In place of calculations or measurements, all entries below give a machine-learned model's estimate of what the named method would yield. Some random noise has been added.

Our surrogate HSE06 estimate of the binding energy (neutral pair relative to its separate neutral parts, positive if bound) for a defect pair in SiGe with substitutional Co on the Si site next to substitutional O on the Si site is about 1.74 eV.
For the interstitial trapping energy for one Cu atom in an interstitial position added to the vacancy-dopant cluster As4V in silicon (remark: all defects neutral), the surrogate HSE06 value is 2.6 eV.
Applied to a single Mn interstitial added to a dopant-vacancy complex of composition Mg4V in Si (Fd-3m), surrogate HSE06 gives the trap binding energy (last interstitial only, all species neutral, positive if trapped) as about 2.56 eV.
Estimated interstitial detachment energy (cost of moving the added interstitial far from the cluster, all species neutral) for silicon containing an interstitial H atom attached to a complex of one vacancy and four C on adjoining lattice sites (surrogate HSE06): 2.92 eV.
For the Pd interstitial attached to a monovacancy with three Be substituted in its first shell in silicon (remark: all defects neutral), the surrogate HSE06 interstitial trapping energy is 2.8 eV.
For the neutral complex binding energy for the nearest-neighbour pair of N substituting for Ge and W occupying one Ge site in SiGe (F-43m), the surrogate HSE06 value is about 1.7 eV.
We report the surrogate HSE06 neutral complex binding energy for a single Li interstitial as a nearest neighbour of a substitutional Sr atom in silicon as 1.9 eV.
This section concerns the dopant-decorated vacancy Be2PV in Si (Fd-3m), whose total binding energy (neutral cluster relative to all its separate neutral parts, positive if bound) in surrogate HSE06 is about 4.8 eV.
